Estimated by a model fitted to DFT

1. wurtzite ZnO in P63mc, Mo on Zn's site next to Si on O's site: ML-hybrid DFT (HSE06) pair binding energy for Fermi energy at the conduction band edge (positive means attraction) 0.86 eV
2. LiTaO3 in R3c, Ru migration by the interstitial mechanism, rhombohedral, charge +1: ML-estimated hybrid DFT (HSE06) migration barrier 1.99 eV
3. rutile TiO2 in No. 136, substitutional Al impurity at the Ti site adjacent to a substitutional Zr impurity at the Ti site: ML-hybrid DFT (HSE06) pair binding energy for neutral defects (positive means attraction) 0 eV
4. diamond-cubic Ge, vacancy adjacent to a Cl interstitial defect: surrogate hybrid DFT (HSE06) (remark: shallow levels aren't counted) (-/0) thermodynamic transition level above the valence band edge 0.2 eV
5. zinc-blende Si0.5Ge0.5, substitutional As impurity at the Si site adjacent to a Fe interstitial defect, ordered alloy: estimated hybrid DFT (HSE06) (remark: shallow levels aren't counted) (+/2+) thermodynamic transition level above the valence band edge 0.14 eV
6. 3C-SiC, F_{i} migration, singly positive: estimated hybrid DFT (HSE06) migration barrier 2.74 eV
7. rhombohedral LaAlO3 in No. 167, substitutional Cu impurity at the La site adjacent to a H interstitial defect: estimated hybrid DFT (HSE06) pair binding energy for neutral defects (positive means attraction) 5.57 eV
8. wurtzite AlN, substitutional Mo impurity at the Al site adjacent to a N vacancy: ML-predicted hybrid DFT (HSE06) (remark: shallow levels aren't counted) (2+/3+) thermodynamic transition level above the valence band edge 1.2 eV
9. Si2N2O in Cmc21, K on Si's site next to Sn on Si's site: ML-hybrid DFT (HSE06) (remark: shallow levels aren't counted) (0/+) thermodynamic transition level above the valence band edge 1.24 eV
10. C in Fd-3m, Be on C's site next to Zn on C's site: ML-hybrid DFT (HSE06) (remark: shallow levels aren't counted) (0/+) thermodynamic transition level above the valence band edge 0.72 eV
11. SnO2 in P42/mnm, Mo migration by the interstitial mechanism, rutile, charge +1: ML-hybrid DFT (HSE06) migration barrier 1.09 eV
12. zinc-blende GaAs, substitutional Hf impurity at the Ga site adjacent to an As vacancy: ML-hybrid DFT (HSE06) pair binding energy for Hf_{Ga}^{+} + V_{As}^{-} + e⁻ → (Hf_{Ga}–V_{As})^{-} (positive means attraction) 1.11 eV
13. hexagonal BN, Ru_{i} migration, doubly positive: ML-predicted DFT (r2SCAN) migration barrier 0.81 eV
14. diamond cubic Si in Fd-3m, Ga on Si's site next to interstitial Cl: estimated hybrid DFT (HSE06) pair binding energy for Fermi energy at the valence band edge (positive means attraction) 0.76 eV
15. zinc-blende GaSb in F-43m, interstitial Cu next to interstitial K: ML-predicted hybrid DFT (HSE06) pair binding energy for Cu_{i}^{+} + K_{i}^{+} → (Cu_{i}–K_{i})^{2+} (positive means attraction) -0.13 eV
16. monoclinic HfO2 in P21/c, Si on O's site next to interstitial N: ML-estimated hybrid DFT (HSE06) pair binding energy for Si_{O}^{2-} + N_{i}^{-} → (Si_{O}–N_{i})^{3-} (positive means attraction) 0.89 eV
17. ZrSiO4 in I41/amd, Ga on Si's site next to a vacancy of Zr: estimated hybrid DFT (HSE06) pair binding energy for Ga_{Si}^{-} + V_{Zr}^{0} → (Ga_{Si}–V_{Zr})^{-} (positive means attraction) 0.46 eV
18. α-quartz SiO2, substitutional Re impurity at the Si site adjacent to a Li interstitial defect: ML-hybrid DFT (HSE06) (remark: shallow levels aren't counted) (3+/4+) thermodynamic transition level above the valence band edge 0.27 eV
19. bixbyite Sc2O3, Pd_{i} migration, doubly positive: ML-estimated DFT (r2SCAN) migration barrier 1.89 eV
20. fluorite-type CaF2, Hf_{i} migration, net charge +4: estimated hybrid DFT (HSE06) migration barrier 2.9 eV
21. alpha-SnO in No. 129, substitutional K impurity at the Sn site adjacent to a substitutional S impurity at the O site: surrogate hybrid DFT (HSE06) pair binding energy for K_{Sn}^{-} + S_{O}^{0} → (K_{Sn}–S_{O})^{-} (positive means attraction) -0.06 eV
22. sapphire (Al2O3), Al vacancy adjacent to a Li interstitial defect: ML-estimated hybrid DFT (HSE06) pair binding energy for V_{Al}^{+} + Li_{i}^{+} → (V_{Al}–Li_{i})^{2+} (positive means attraction) 1.11 eV
23. cubic Y2O3 in Ia-3, Mg on Y's site next to Zn on Y's site: surrogate hybrid DFT (HSE06) (remark: shallow levels aren't counted) (4-/2-) thermodynamic transition level above the valence band edge 5.57 eV
24. wurtzite GaN in P63mc, vacancy of N next to a vacancy of N: estimated hybrid DFT (HSE06) pair binding energy for V_{N}^{+} + V_{N}^{+} → (V_{N}–V_{N})^{2+} (positive means attraction) -0.23 eV
25. zinc-blende InP in No. 216, substitutional Hf impurity at the In site adjacent to an In vacancy: ML-estimated hybrid DFT (HSE06) pair binding energy for Hf_{In}^{+} + V_{In}^{0} → (Hf_{In}–V_{In})^{+} (positive means attraction) 0.15 eV
26. molybdenite (MoS2) in No. 194, substitutional Sb impurity at the Mo site adjacent to a substitutional Te impurity at the S site: ML-predicted hybrid DFT (HSE06) pair binding energy for Sb_{Mo}^{-} + Te_{S}^{0} → (Sb_{Mo}–Te_{S})^{-} (positive means attraction) -0.05 eV
27. cubic BAs in No. 216, Fe interstitial defect adjacent to a H interstitial defect: ML-predicted hybrid DFT (HSE06) (remark: shallow levels aren't counted) (0/+) thermodynamic transition level above the valence band edge 1.04 eV
28. monoclinic ZrO2, substitutional C impurity at the Zr site adjacent to a H interstitial defect: estimated hybrid DFT (HSE06) pair binding energy for Fermi energy at mid-gap (positive means attraction) 1.32 eV
29. CuAu-type In0.5Ga0.5As, substitutional Nb impurity at the Ga site adjacent to a substitutional Zr impurity at the Ga site, ordered alloy: estimated hybrid DFT (HSE06) (remark: shallow levels aren't counted) (+/3+) thermodynamic transition level above the valence band edge 0.06 eV
30. monoclinic Ga2O3, substitutional Ba impurity at the Ga site adjacent to a Ni interstitial defect: ML-predicted hybrid DFT (HSE06) pair binding energy for neutral defects (positive means attraction) 2.74 eV
31. β-Si3N4, substitutional Al impurity at the Si site adjacent to a substitutional La impurity at the Si site: ML-hybrid DFT (HSE06) (remark: shallow levels aren't counted) (2-/-) thermodynamic transition level above the valence band edge 2.11 eV
32. bixbyite In2O3, Sn_{i} migration, net charge 0: surrogate DFT (r2SCAN) migration barrier 1.27 eV